In place of calculations or measurements, all entries below give a machine-learned model's estimate of what the named method would yield. Some random noise has been added.

Checked the estimated r2SCAN+rVV10 relaxed separation energy per unit area for Mo(110)/rock salt-type NbC(001) with 0.43 ML of O between film and substrate (remark: this method has passed no lab check, and failed one on pairs that react) and got 1.26 J/m2.
For the amorphous Hf0.6Mg0.4O1.6/Si(001) heterointerface hosting S at a site normally held by Si (remark: an idealized interface; a learned potential made the glass), the interface segregation energy (referenced to the dopant inside the semiconductor, negative if the best interface site attracts it) expected from estimated r2SCAN is -0.8 eV.
For substitutional N on the Si site next to a single Nb atom replacing Ge in SiGe, ordered as zinc blende (the real alloy is random), we find the estimated HSE06 binding energy (drop in energy from two distant neutral defects to one neutral pair) to be about 2.7 eV.
Using estimated r2SCAN+rVV10, we find that the relaxed interfacial work of separation for Pt(111) in contact with tetragonal zirconia-type HfO2(101) across an interface containing 8.9e14 Al atoms per square centimetre (remark: this method failed a lab check: a work of adhesion's change between two substrates) is 1.9 J/m2.
The neutral-state binding energy obtained with estimated HSE06 for the nearest-neighbour pair of a single B interstitial and substitutional Br on the Si site in silicon is 3.4 eV.
The estimated r2SCAN segregation energy (minimum dopant energy over interface sites minus its energy within the semiconductor) for interstitial S at the Sc3In/Si(110) interface (remark: an idealized interface) is about -4.7 eV.
At the estimated HSE06 level, the binding energy (drop in energy from two distant neutral defects to one neutral pair) for the O_i defect paired with one B atom in place of a host Ge atom at nearest-neighbour distance in SiGe, ordered as zinc blende (the real alloy is random) is about 1.0 eV.
Checked the estimated HSE06 binding energy for interstitial H directly beside the Sc interstitial in SiGe, ordered as zinc blende (the real alloy is random) (remark: all defects neutral) and got 1.82 eV.
In the case of an interface between ZrGe and Ge(001) containing interstitial Au (remark: an idealized interface), the best-site segregation energy (interface minus semiconductor interior) from estimated r2SCAN is -2.44 eV.
With exchange and correlation described by estimated r2SCAN, the relaxed adhesion energy (work per area to split the interface, minimized over which surface keeps the impurity) for W(110) on TiN(110) (rock salt structure) with 3.3e14 F atoms per square centimetre between them (remark: not checked against measurements) is 1.2 J/m2.
Property: pair binding energy; system: a complex of the B_Sr substitutional defect and a single P atom replacing Sr at nearest-neighbour separation in tetragonal SrTiO3 (remark: all defects neutral); estimated HSE06 value: 0.53 eV.
Turning to substitutional Sb on the Si site at the boundary between Si(110) and a film of Ti3Cu4 (remark: an idealized interface), the estimated r2SCAN segregation energy (best interface site versus semiconductor bulk, negative values favour pile-up) amounts to -1.4 eV.
Estimated r2SCAN | the Ag_i defect where amorphous Sc0.6La0.4O1.5 meets Si(001) (remark: an idealized interface; a learned potential made the glass) | interface segregation energy (lowest-energy interface site minus semiconductor bulk site) | -1.2 eV
Estimated HSE06 predicts the defect-pair binding energy (all species neutral, positive for attraction) for the nearest-neighbour pair of W substituting for Ga and Ta substituting for Ga in GaSb (F-43m) to be about 0.1 eV.
For the C_Si substitutional defect paired with Li occupying one Si site at nearest-neighbour distance in Si, the estimated HSE06 neutral complex binding energy is 1.44 eV.
Turning to a substitutional N atom where Ir (fcc) meets Si(110) (remark: an idealized interface), the estimated r2SCAN best-site segregation energy amounts to -4.0 eV.
